Estimates for ideal, clean interfaces

ML-predicted r2SCAN+rVV10 predicts that a film of hcp Er(10-10) on β-Mn-type Mo₃Al₂C(100) has an interfacial work of separation of 3.79 J/m2.
ML-predicted r2SCAN+rVV10 gives a film of monoclinic ZnSiO₃(100) on perovskite GdGaO₃(110) an interfacial work of separation of 2 J/m2.
ML-predicted r2SCAN+rVV10 predicts that Cmcm YGe(111) on P-3m1 NiTe2(0001) has an interfacial work of separation of 1.1 J/m2.
ML-predicted r2SCAN+rVV10 predicts that a film of anti-ThCr2Si2-type Gd₂BiO₂(001) on cubic Cu₃VS₄(100) (remark: this method failed a lab check: work of separation) has an interfacial work of separation of 2.63 J/m2.
ML-predicted r2SCAN+rVV10 predicts that a film of cubic YPd₃(111) on cubic SrCl₂(111) (remark: this method failed a lab check: work of separation) has an interfacial work of separation of 0.6 J/m2.
ML-predicted r2SCAN+rVV10 predicts that a film of C15 HfMo₂(111) on orthorhombic Sr₂Si(100) (remark: this method failed a lab check: work of separation) has an interfacial work of separation of 2.13 J/m2.
ML-predicted r2SCAN+rVV10 gives a film of fcc Ag(110) on hexagonal WSe₂(0001) (remark: this method failed a lab check: work of separation) an interfacial work of separation of 0.78 J/m2.
ML-predicted r2SCAN+rVV10 predicts that a film of rhombohedral As(0001) on hexagonal ZnS(0001)A (remark: this method failed a lab check: work of separation) has an interfacial work of separation of 0.3 J/m2.
ML-predicted r2SCAN+rVV10 predicts that MoSi-terminated Mo₃Si(001) with an Ag(111) overlayer (remark: this method has passed no lab check, and failed one on pairs that react) has an interfacial work of separation of 2.51 J/m2.
ML-predicted r2SCAN+rVV10 predicts that a film of bcc V(110) on cubic CuI(111)A (remark: this method failed a lab check: work of separation) has an interfacial work of separation of 1.3 J/m2.
ML-predicted r2SCAN+rVV10 predicts that R-3m Ba3P2O8(0001) on P-4m2 AlInP2(100) [zincblende (110)] has an interfacial work of separation of 0.33 J/m2.
ML-predicted r2SCAN+rVV10 predicts that a film of tetragonal Ti₅Se₄(100) on tetragonal TaTe₄(100) has an interfacial work of separation of 0.6 J/m2.
ML-predicted r2SCAN+rVV10 predicts that a film of bcc Na(100) on fcc Pt(111) has an interfacial work of separation of 2.11 J/m2.
ML-predicted r2SCAN+rVV10 predicts that Nb(110) on Zr-ended SrZrO3(010) (orthorhombic perovskite structure) (remark: this method failed a lab check: a work of adhesion's change between two substrates) has an interfacial work of separation of 1.83 J/m2.
ML-predicted r2SCAN+rVV10 gives Pm-3m SrZrO3(100) on R-3m KYS2(0001) an interfacial work of separation of 0.57 J/m2.
ML-predicted r2SCAN+rVV10 predicts that P63/mmc Ti(0001) on P4/mmm FeNi(001) has an interfacial work of separation of 4.88 J/m2.
ML-predicted r2SCAN+rVV10 gives Fm-3m Ac(111) on F-43m BAs(111)A (remark: this method failed a lab check: work of separation) an interfacial work of separation of 2.26 J/m2.
ML-predicted r2SCAN+rVV10 predicts that B-terminated TiB₂(0001) with a Sc(0001) overlayer (remark: this method has passed no lab check, and failed one on pairs that react) has an interfacial work of separation of 6.08 J/m2.
ML-predicted r2SCAN+rVV10 gives a film of orthorhombic Cs₂S₃(010) on antiperovskite Sr₃BiN(110) an interfacial work of separation of 0.54 J/m2.
ML-predicted r2SCAN+rVV10 gives ScB₂(10−11) with a Cr(110) overlayer (remark: this method has passed no lab check, and failed one on pairs that react) an interfacial work of separation of 3.72 J/m2.
ML-predicted r2SCAN+rVV10 gives a film of cubic TiC(100) on orthorhombic LaAsTe(100) (remark: this method failed a lab check: work of separation) an interfacial work of separation of 0.65 J/m2.
ML-predicted r2SCAN+rVV10 gives a film of orthorhombic Ag₂GeO₃(010) on rhombohedral AlF₃(01-12) an interfacial work of separation of 1.05 J/m2.
ML-predicted r2SCAN+rVV10 predicts that a film of tetragonal Pt₃Ge(112) on cubic KMgF₃(110) (remark: this method failed a lab check: work of separation) has an interfacial work of separation of 0.54 J/m2.
ML-predicted r2SCAN+rVV10 predicts that a film of fluorite-type NiSi₂(110) on hexagonal TaB₂(0001) has an interfacial work of separation of 4.07 J/m2.
ML-predicted r2SCAN+rVV10 predicts that a film of rhombohedral Ni₃Se₂(10-11) on bcc Ta(110) has an interfacial work of separation of 3.35 J/m2.
ML-predicted r2SCAN+rVV10 predicts that P-6m2 MoP(10-10) on I-42d CuInTe2(001) (remark: this method failed a lab check: work of separation) has an interfacial work of separation of 1.03 J/m2.
ML-predicted r2SCAN+rVV10 predicts that I41/amd Mo2N(001) on I4/mmm SrGa4(103) has an interfacial work of separation of 2.43 J/m2.
ML-predicted r2SCAN+rVV10 predicts that a film of orthorhombic Te₂SO₇(010) on cubic ScPdSb(100) has an interfacial work of separation of 0.71 J/m2.
ML-predicted r2SCAN+rVV10 gives a film of L12 NbIr₃(100) on tetragonal YSi₂(103) an interfacial work of separation of 5.39 J/m2.
ML-predicted r2SCAN+rVV10 gives a film of tetragonal NbPd₃(112) on orthorhombic YSi(010) an interfacial work of separation of 2.77 J/m2.
ML-predicted r2SCAN+rVV10 gives a film of tetragonal MoO₂(100) on rhombohedral PdCoO₂(0001) an interfacial work of separation of 2.38 J/m2.
ML-predicted r2SCAN+rVV10 gives a film of rhombohedral Sb(0001) on tetragonal CaMoO₄(112) (remark: this method failed a lab check: work of separation) an interfacial work of separation of 0.35 J/m2.